Estimated by a model fitted to DFT

With ML-estimated r²SCAN, we obtain for Mn_i migration in 4H-SiC (space group P63mc, #186) (2+ charge state) a migration barrier of 2.8 eV.